Surrogate-model predictions for real and hypothetical materials (not simulated directly)

Calculations on trigonal BaAg2Se2 (P-3m1) with ML-DFT (r2SCAN) yield an estimated derivative of the smallest direct gap with respect to ln V of -1.56 eV. Calculations on LaCuTeS (P21/c) with ML-DFT (r2SCAN) yield an estimated derivative of the smallest direct gap with respect to ln V of 1.35 eV. Calculations on hexagonal NaSnAs (P63mc) with ML-r2SCAN+rVV10 yield an estimated derivative of the smallest direct gap with respect to ln V of -2.27 eV. With ML-r2SCAN+U, we obtain for rhombohedral ZnTh4VO8 (R3m) an estimated derivative of the smallest direct gap with respect to ln V of 1.27 eV. Calculations on HgPdF5 (C2/c) with ML-DFT (r2SCAN) yield an estimated derivative of the smallest direct gap with respect to ln V of 0.39 eV. With ML-DFT (r2SCAN), we obtain for Cs2Sb2(C2O4)F6 (C2/c) an estimated derivative of the smallest direct gap with respect to ln V of 1.64 eV. Calculations on Na2PbCoV2O8 (P-1) with ML-r2SCAN+U yield an estimated derivative of the smallest direct gap with respect to ln V of 1.51 eV. With ML-DFT (r2SCAN), we obtain for monoclinic P8Ir3Rh (P2) an estimated derivative of the smallest direct gap with respect to ln V of -1.21 eV. With ML-r2SCAN+rVV10, we obtain for monoclinic Y2Te3 (P21/c) an estimated derivative of the smallest direct gap with respect to ln V of 3.26 eV. Calculations on trigonal Ba3Hf2TiSe9 (P-3m1) with ML-DFT (r2SCAN) yield an estimated derivative of the smallest direct gap with respect to ln V of 1.53 eV. With ML-r2SCAN+U, we obtain for orthorhombic SrCaGaCl7 (Pnma) an estimated derivative of the smallest direct gap with respect to ln V of -0.72 eV. With ML-r2SCAN+rVV10, we obtain for C10H15CaNO9Sb2 (P-1) an estimated derivative of the smallest direct gap with respect to ln V of 1.81 eV.